Machine-learning estimates, not calculations

Task: estimate the estimated HSE result for a phosphorus–rhenium defect pair (P_O–Re_Si) in hafnon (hafnium silicate) (remark: shallow levels aren't counted).
Answer: charge-state transition level (6+/8+) referenced to the VBM 1.06 eV

Q: What does ML-HSE give for an arsenic–oxygen defect pair (As_In–O_In) in bixbyite indium(III) oxide (remark: shallow levels aren't counted)?
A: The charge-state transition level (2+/3+) referenced to the VBM is 1.58 eV.

Q: What does ML-predicted HSE give for a beryllium–titanium defect pair (Be_Zn–Ti_Zn) in IGZO in P2/m, monoclinic (ordered alloy structure)?
A: The binding energy E_b for (Be_Zn-Ti_Zn)²⁺ from Be_Zn⁰ + Ti_Zn²⁺ (energy cost of separating the pair) is 0.17 eV.

Q: What does ML-HSE give for an aluminum–potassium defect pair (Al_Si–Kᵢ) in 4H-silicon carbide?
A: The binding energy E_b for Fermi energy at the valence band edge (energy cost of separating the pair) is 0.49 eV.

Task: estimate the ML-HSE result for Mn on Al's site next to Sr on Al's site in wurtzite AlN in P63mc.
Answer: binding energy E_b for (Mn_Al-Sr_Al)⁰ from Mn_Al⁺ + Sr_Al⁻ (energy cost of separating the pair) 0.96 eV

Task: estimate the ML-HSE result for an arsenic–boron defect pair (As_O–B_Ga) in beta-gallium(III) oxide.
Answer: binding energy E_b for (As_O-B_Ga)⁰ from As_O⁰ + B_Ga⁰ (energy cost of separating the pair) 1.03 eV

Task: estimate the ML-HSE result for a silver–magnesium defect pair (Ag_Hf–Mg_Hf) in ordered Hf₀.₅Zr₀.₅O₂ in Pc, monoclinic (ordered alloy structure).
Answer: binding energy E_b for (Ag_Hf-Mg_Hf)²⁻ from Ag_Hf⁻ + Mg_Hf⁻ (energy cost of separating the pair) 0.91 eV

Q: What does estimated HSE give for a carbon–strontium defect pair (C_N–Sr_Ga) in gallium nitride (remark: shallow levels aren't counted)?
A: The charge-state transition level (0/2+) under the CBM is 2.37 eV.

Q: What does estimated HSE give for an antimony–chlorine defect pair (Sb_Al–Clᵢ) in rhombohedral LAO (remark: shallow levels aren't counted)?
A: The charge-state transition level (-/+) referenced to the VBM is 3.91 eV.

Q: What does ML-predicted HSE give for an iron–lanthanum defect pair (Fe_Al–La_Al) in sapphire (aluminum oxide)?
A: The binding energy E_b for Fermi energy at the valence band edge (energy cost of separating the pair) is -0.5 eV.

Q: What does ML-HSE give for a barium–carbon defect pair (Ba_Si–Cᵢ) in silicon?
A: The binding energy E_b for (Ba_Si-Cᵢ)²⁺ from Ba_Si⁺ + Cᵢ⁺ (energy cost of separating the pair) is 1.42 eV.

Task: estimate the estimated HSE result for an iron–iron defect pair (Feᵢ–Feᵢ) in o-hafnia in Pca2₁, orthorhombic.
Answer: binding energy E_b for (Feᵢ-Feᵢ)⁰ from Feᵢ⁰ + Feᵢ⁰ (energy cost of separating the pair) 0.43 eV

Task: estimate the estimated r²SCAN result for interstitial tantalum (Taᵢ) diffusion in YAG in Ia3̄d, cubic (garnet, charge state +3).
Answer: migration barrier 1.35 eV

Q: What does ML-HSE give for N on O's site next to Na on Zr's site in monoclinic ZrO2 in P21/c (remark: shallow levels aren't counted)?
A: The charge-state transition level (4-/2-) referenced to the VBM is 2.83 eV.

Task: estimate the ML-estimated HSE result for a calcium–vacancy defect pair (Ca_Zn–V_Te) in zinc telluride.
Answer: binding energy E_b for Fermi energy at the conduction band edge (energy cost of separating the pair) 0.57 eV

Task: estimate the ML-HSE result for a vacancy–iron defect pair (V_N–Feᵢ) in sinoite (disilicon dinitride oxide).
Answer: binding energy E_b for Fermi energy at the conduction band edge (energy cost of separating the pair) 1.51 eV

Task: estimate the surrogate r²SCAN result for diffusion of the Au_Ti-V_Ti complex in titanium disilicide in Fddd, orthorhombic (C54).
Answer: migration barrier 4.33 eV

Task: estimate the ML-predicted HSE result for a sulfur–zirconium defect pair (S_As–Zr_Ga) in gallium arsenide.
Answer: binding energy E_b for (S_As-Zr_Ga)²⁺ from S_As⁺ + Zr_Ga⁺ (energy cost of separating the pair) -0.3 eV

Task: estimate the ML-predicted HSE result for a hafnium–sulfur defect pair (Hf_Si–S_O) in alpha-quartz silica (remark: shallow levels aren't counted).
Answer: charge-state transition level (2+/3+) referenced to the VBM 0.47 eV

Q: What does estimated HSE give for an aluminum–nitrogen defect pair (Al_Mo–N_S) in 2H-molybdenum disulphide in P6₃/mmc, hexagonal (remark: shallow levels aren't counted)?
A: The charge-state transition level (2-/-) referenced to the VBM is 0.63 eV.

Task: estimate the ML-predicted HSE result for a nitrogen–oxygen defect pair (N_O–Oᵢ) in zinc oxide.
Answer: binding energy E_b for (N_O-Oᵢ)⁰ from N_O⁰ + Oᵢ⁰ (energy cost of separating the pair) 0.58 eV

Q: What does ML-predicted HSE give for diffusion of the F_O-V_O complex in titanium dioxide in P4₂/mnm, tetragonal (rutile, charge state +1)?
A: The migration barrier is 1.94 eV.

Q: What does surrogate HSE give for a fluorine–silicon defect pair (F_N–Si_B) in hexagonal boron nitride (remark: shallow levels aren't counted)?
A: The charge-state transition level (-/0) referenced to the VBM is 4.07 eV.

Q: What does ML-estimated HSE give for a chlorine–cobalt defect pair (Clᵢ–Coᵢ) in C-type yttria?
A: The binding energy E_b for (Clᵢ-Coᵢ)⁴⁺ from Clᵢ⁺ + Coᵢ³⁺ (energy cost of separating the pair) is -0.64 eV.

Task: estimate the ML-predicted HSE result for a chlorine–zinc defect pair (Cl_O–Zn_Sr) in antiferrodistortive STO.
Answer: binding energy E_b for neutral pair from neutral constituents (energy cost of separating the pair) 0.52 eV

Q: What does estimated HSE give for a nitrogen–nickel defect pair (N_O–Niᵢ) in cubic scandia in Ia3̄, cubic?
A: The binding energy E_b for (N_O-Niᵢ)⁰ from N_O⁻ + Niᵢ⁺ (energy cost of separating the pair) is 0.83 eV.

Q: What does ML-estimated HSE give for O on Ge's site next to Si on Ge's site in diamond-cubic Ge in Fd-3m?
A: The binding energy E_b for (O_Ge-Si_Ge)⁰ from O_Ge⁰ + Si_Ge⁰ (energy cost of separating the pair) is 0.48 eV.

Q: What does ML-HSE give for a boron–zirconium defect pair (B_Mg–Zr_Mg) in magnesium oxide (remark: shallow levels aren't counted)?
A: The charge-state transition level (+/2+) referenced to the VBM is 4.43 eV.